Machine-learning estimates, not calculations

At the estimated r2SCAN+rVV10 level, RuAl(110) on TaN-ended TaN(0001) (ε-TaN structure) (remark: this method has passed no lab check, and failed one on pairs that react) shows an interfacial work of separation of 2.77 J m-2.

At the estimated r2SCAN+rVV10 level, Sr(001) deposited on HfSi₂(111) (C49 structure) (remark: this method has passed no lab check, and failed one on pairs that react) shows an interfacial work of separation of 1.8 J m-2.

According to estimated r2SCAN+rVV10, HfB₁₂(100) (Fm3̄m) covered by Os(101̄0) (P6₃/mmc) has an interfacial work of separation of 5.01 J m-2.

At the estimated r2SCAN+rVV10 level, Mg(101̄0) (P6₃/mmc) covered by Pd₇Se₄(010) (P2₁2₁2) shows an interfacial work of separation of 2.76 J m-2.

At the estimated r2SCAN+rVV10 level, P6/mmm LaZn5(0001) on Pm-3m TiIr3(111) shows an interfacial work of separation of 4.14 J m-2.

At the estimated r2SCAN+rVV10 level, Im-3m W(110) on F-43m ScNiBi(110) (remark: this method failed a lab check: work of separation) shows an interfacial work of separation of 3.57 J m-2.

At the estimated r2SCAN+rVV10 level, ScSe(100) (Fm3̄m) covered by CoSn₂(100) (I4/mcm) shows an interfacial work of separation of 1.16 J m-2.

At the estimated r2SCAN+rVV10 level, Li₃As(101̄1) (P6₃/mmc) covered by NiGe(011) (Pnma) (remark: this method failed a lab check: work of separation) shows an interfacial work of separation of 1.32 J m-2.